Provenance: each value below was estimated by a machine-learned model emulating the named method, and none was calculated or measured. Some random noise has been added.

For an interface between Pd2As and Si(001) containing the Al interstitial (remark: an idealized interface), estimated r2SCAN gives the segregation energy (negative when the best interface site is more stable than a site inside the semiconductor) as -2.56 eV.
Checked the estimated r2SCAN+rVV10 relaxed work of separation (impurity left on the energetically preferred surface) for Nb(110) deposited over Cl at a dose of 9.5e14 cm^-2 on BaO-ended cubic perovskite-type BaTiO3(001) (remark: this method failed a lab check: a work of adhesion's change between two substrates) and got about 0.6 J/m².
In estimated r2SCAN+rVV10, the interfacial work of separation (both surfaces relaxed, impurity retained by the one that binds it more strongly) associated with the Rh(111)/Hf-ended orthorhombic perovskite-type SrHfO3(101) stack with P at a dose of 6.0e14 cm^-2 between the layers (remark: this method failed a lab check: a work of adhesion's change between two substrates) is 0.7 J/m2.
We report the estimated r2SCAN bulk-to-interface transfer energy (dopant energy at the best interface site minus that in the semiconductor) for the Hf_i defect sitting between the ZrGe (FeB type) film and the Si(111) surface (remark: an idealized interface) as -1.4 eV.
If you need the pairwise binding energy for the first-neighbour pair formed by one W atom adsorbed on the sheet and a single C atom replacing S in monolayer WS2 (remark: all defects neutral), estimated HSE06 gives 1.9 eV.
For reference, the estimated r2SCAN dopant segregation energy (positive if the dopant prefers the semiconductor interior to every interface site) for one As atom in place of a host Ge atom at the interface of Ni3Si on Ge(111) (remark: an idealized interface) is -1.0 eV.
Our estimated r2SCAN estimate of the bulk-to-interface transfer energy (dopant energy at the best interface site minus that in the semiconductor) for S on the Si sublattice at an interface site in the Ag/Si(110) stack (remark: an idealized interface) is -2.5 eV.
Note that the estimated r2SCAN+rVV10 separation energy per unit area (after relaxation, impurity kept on the side that minimizes the energy) for a film of Zr(0001) on A-type sesquioxide-type La2O3(0001) with 1.2e15 atoms/cm² of N at the interface (remark: this method failed a lab check: a work of adhesion's change between two substrates) is 1.1 J/m2.
[estimated r2SCAN+rVV10] The relaxed work of separation for Ag(001)/Ta-ended TaN(0001) (ε-TaN structure) with Si at a dose of 1.4e15 cm^-2 between film and substrate (remark: this method has passed no lab check, and failed one on pairs that react) is 1.81 J/m2.
We report the estimated r2SCAN work of separation for a film of Ir(111) on Al-ended Ti3AlC2(0001) (312 MAX structure) with 3.5e14 H atoms per square centimetre at the interface (remark: not checked against measurements) as 4.02 J/m².
The estimated r2SCAN+rVV10 functional places the interfacial work of separation for Na(110)/Si-ended FeSi-type CoSi(111) with Mg at a coverage of 1.70 ML between film and substrate (remark: this method has passed no lab check, and failed one on pairs that react) at 0.96 J/m².
The estimated r2SCAN interface segregation energy (lowest-energy interface site minus semiconductor bulk site) for the Mo_i defect at the interface that Si(110) forms with Mg (remark: an idealized interface) is about -1.6 eV.
The value we adopt for the estimated r2SCAN best-site segregation energy (interface minus semiconductor interior) of the LaB6/Si(001) heterointerface hosting substitutional Sn (remark: an idealized interface) is about -0.9 eV.
